orthorhombic C3H7NO4 in Pna2_1 by ML-r2SCAN+rVV10 -> predicted band gap E_g 4.7 eV
amorphous Si28Se58Te14 by ML-r2SCAN meta-GGA (remark: a learned potential made the glass) -> total dielectric constant (electronic + ionic) 6.9
a-Zn0.69Si0.23W0.08Ox by ML-r2SCAN+rVV10 (remark: a learned potential made the glass) -> ρ 4.9 g cm⁻³
tetragonal Ba5BPH2O10 in I4mm, antisite Ba on the H sublattice by ML-DD-RSH-CAM (remark: further charges may be stable) -> (+1/0) defect level above the top of the valence band 3.8 eV
monoclinic Cs3CoHS2O9 in C2/c by ML-r2SCAN meta-GGA -> predicted band gap E_g 2.1 eV
rhombohedral lithium titanium phosphate (LiTi2(PO4)3) in R-3c by ML-r2SCANh -> ΔH_f -2.8 eV atom⁻¹
Fm-3m BaTe(100) on P-43m Cu3NbS4(110) by ML-r2SCAN+rVV10 with HSE06 band edges -> valence-band edge of BaTe above that of Cu3NbS4 0.6 eV
monoclinic Sr3HfB3O3F13 in Pm by ML-HSE06 hybrid DFT -> electronic dielectric constant 2.2